hexagonal Be(0001) on top of tetragonal ZnF2(110); ML-r²SCAN+rVV10 with HSE06 band edges (remark: this method failed a lab check); electron barrier 1.4 eV
orthorhombic CaAg(010) on top of corundum-type Cr2O3(0001); ML-r²SCAN+rVV10 with HSE06 band edges (remark: this method failed a lab check); electron barrier 1.3 eV
Fm-3m Cu(111) on P-1 In4Sn3O12(001); ML-r²SCAN+rVV10 with HSE06 band edges (remark: this method failed a lab check); electron barrier -0.2 eV
orthorhombic Ag3Sn(001) on top of cubic CrN(100); ML-r²SCAN+rVV10 with HSE06 band edges (remark: this method failed a lab check); electron barrier 0.5 eV
hexagonal Ti2AlC(0001) on top of rhombohedral Bi2Te3(0001); ML-r²SCAN+rVV10 with HSE06 band edges (remark: this method failed a lab check); electron barrier -0.7 eV
Fm-3m Ag(100) on P4/n SrBr2(001); ML-r²SCAN+rVV10 with HSE06 band edges (remark: this method failed a lab check); electron barrier 2.2 eV
cubic LaPd3(111) on top of tetragonal TeO2(100); ML-r²SCAN+rVV10 with HSE06 band edges (remark: this method failed a lab check); electron barrier 1.5 eV
tetragonal NbP(101) on top of tetragonal BiOI(001); ML-r²SCAN+rVV10 with HSE06 band edges (remark: this method failed a lab check); electron barrier -0.5 eV
β-MoTe2(001) on top of cubic CaF2(111); ML-r²SCAN+rVV10 with HSE06 band edges (remark: this method failed a lab check); electron barrier 4.6 eV
hexagonal Hf5Ge3(0001) on top of cubic CdSe(100); ML-r²SCAN+rVV10 with HSE06 band edges (remark: this method failed a lab check); electron barrier -0.1 eV
B2 SmRh(110) on top of orthorhombic KCuO2(110); ML-r²SCAN+rVV10 with HSE06 band edges (remark: this method failed a lab check; 4f levels left out); electron barrier 0.3 eV
α-Al(110) on top of SrPtS3(001) [Pnma]; ML-r²SCAN+rVV10 with HSE06 band edges (remark: this method failed a lab check); electron barrier 0.5 eV